These calculated values have been blurred a little, so none is exact.

Using approximate HSE, we find that the metastable (-3/-2) defect level below the bottom of the conduction band for the ($\mathrm{Ca_{Hf}}$ + $\mathrm{F_{i}}$) complex in monoclinic HfO$_2$ (remark: Ca_Hf–F_i can rearrange into a lower defect) is 3.65 eV.
With exchange and correlation described by approximate HSE, the acceptor ionization energy (-1/0) for In on Ga's site next to interstitial N in wurtzite GaN (P63mc) (remark: In_Ga–N_i(-1) is lower with its parts further apart) is 2.44 eV.
[approximate HSE] The (+1/+6) defect level below the bottom of the conduction band for N on O's site next to Nb on Sn's site in rutile SnO2 (P42/mnm) (remark: N_O–Nb_Sn(+6) may not be converged; the host may rearrange around N_O–Nb_Sn(+6)) is about 2.1 eV.
For Cu as an interstitial at the interface of In0.5Ga0.5P on GaAs(001) (0.78×10¹⁴ per cm²), approximate r²SCAN gives the interface segregation energy with respect to a bulk-like site in In$_{0.5}$Ga$_{0.5}$P as about -0.01 eV.
